Task: estimate the ML-r2SCAN + SOC result for Sr3BaBr4F4 [P63/m].
Answer: spin-splitting parameter α of the valence band 0.000 eV Å

Task: estimate the ML-r2SCAN + SOC result for N18H42B20 [P-1, no. 2].
Answer: spin-splitting parameter α of the valence band 0.000 eV Å

Q: What does ML-r2SCAN + SOC give for ordered Na0.5Li0.5O [P63/mmc, no. 194]?
A: The spin-splitting parameter α of the valence band is 0.000 eV Å.

Q: What does ML-r2SCAN + SOC give for GdYO3 [Pnma, no. 62]?
A: The spin-splitting parameter α of the valence band is 0.000 eV Å.

Q: What does ML-r2SCAN + SOC give for Tl2AuIF8 [Immm, no. 71]?
A: The spin-splitting parameter α of the valence band is 0.000 eV Å.

Q: What does ML-r2SCAN + SOC give for K3Br2Cl [Immm, no. 71]?
A: The spin-splitting parameter α of the valence band is 0.000 eV Å.

Task: estimate the ML-r2SCAN + SOC result for Na7Li3Cd2SiO9 [P1, no. 1].
Answer: spin-splitting parameter α of the valence band 0.073 eV Å

Task: estimate the ML-r2SCAN + SOC result for Na2PbGeBr6 [R3, no. 146].
Answer: spin-splitting parameter α of the valence band 0.315 eV Å

Task: estimate the ML-r2SCAN + SOC result for BiHf2TaO8 [C2/m].
Answer: spin-splitting parameter α of the valence band 0.000 eV Å

Task: estimate the ML-r2SCAN + SOC result for Mg4BiNTe [Cmcm, no. 63].
Answer: spin-splitting parameter α of the valence band 0.000 eV Å

Q: What does ML-r2SCAN + SOC give for Fr3RbAg4I8 [P21]?
A: The spin-splitting parameter α of the valence band is 0.105 eV Å.

Task: estimate the ML-r2SCAN + SOC result for Ba2STe [Cmcm].
Answer: spin-splitting parameter α of the valence band 0.000 eV Å

Q: What does ML-r2SCAN + SOC give for NaAg2BiRhF9 [P42/mnm]?
A: The spin-splitting parameter α of the valence band is 0.000 eV Å.

Task: estimate the ML-r2SCAN + SOC result for ordered Cs0.5Rb0.5Br0.5Cl0.5 [P-1, no. 2].
Answer: spin-splitting parameter α of the valence band 0.000 eV Å

Task: estimate the ML-r2SCAN + SOC result for Li2ZnSiSe4 [I-42m, no. 121].
Answer: spin-splitting parameter α of the valence band 0.110 eV Å

Q: What does ML-r2SCAN + SOC give for C15F14O2 [P-1]?
A: The spin-splitting parameter α of the valence band is 0.000 eV Å.

Q: What does ML-r2SCAN + SOC give for CaZnF4 [P21/c]?
A: The spin-splitting parameter α of the valence band is 0.000 eV Å.

Q: What does ML-r2SCAN + SOC give for C15H14In2O2Se [P-1, no. 2]?
A: The spin-splitting parameter α of the valence band is 0.000 eV Å.

Task: estimate the ML-r2SCAN + SOC result for K2CaI4 [Pbam, no. 55].
Answer: spin-splitting parameter α of the valence band 0.000 eV Å

Task: estimate the ML-r2SCAN + SOC result for AgPb2Nb3O10 [P3m1, no. 156].
Answer: spin-splitting parameter α of the valence band 0.190 eV Å

Task: estimate the ML-r2SCAN + SOC result for Fr2AuIF8 [Immm, no. 71].
Answer: spin-splitting parameter α of the valence band 0.000 eV Å

Task: estimate the ML-r2SCAN + SOC result for NaBa2Li3S5 [C2/m].
Answer: spin-splitting parameter α of the valence band 0.000 eV Å

Task: estimate the ML-r2SCAN + SOC result for Ba2CaSi6O12N2 [P-1, no. 2].
Answer: spin-splitting parameter α of the valence band 0.000 eV Å

Task: estimate the ML-r2SCAN + SOC result for Rb3LaBi2S6 [C2/m, no. 12].
Answer: spin-splitting parameter α of the valence band 0.000 eV Å

Task: estimate the ML-r2SCAN + SOC result for CsGeInTe3 [P21/m, no. 11].
Answer: spin-splitting parameter α of the valence band 0.000 eV Å

Task: estimate the ML-r2SCAN + SOC result for C5H8N2 [P21/c, no. 14].
Answer: spin-splitting parameter α of the valence band 0.000 eV Å

Q: What does ML-r2SCAN + SOC give for CsRb2CdCl5 [I4/mcm]?
A: The spin-splitting parameter α of the valence band is 0.000 eV Å.

Q: What does ML-r2SCAN + SOC give for BeScAlTiO6 [P212121]?
A: The spin-splitting parameter α of the valence band is 0.051 eV Å.

Task: estimate the ML-r2SCAN + SOC result for Ca3Ga2Sb4 [C2/c].
Answer: spin-splitting parameter α of the valence band 0.000 eV Å

Q: What does ML-r2SCAN + SOC give for ordered K1.5Cs0.5BeF4 [P-3m1, no. 164]?
A: The spin-splitting parameter α of the valence band is 0.000 eV Å.

Q: What does ML-r2SCAN + SOC give for Bi4Ta2O11 [P-1, no. 2]?
A: The spin-splitting parameter α of the valence band is 0.000 eV Å.

Task: estimate the ML-r2SCAN + SOC result for KNa2BN2 [C222, no. 21].
Answer: spin-splitting parameter α of the valence band 0.013 eV Å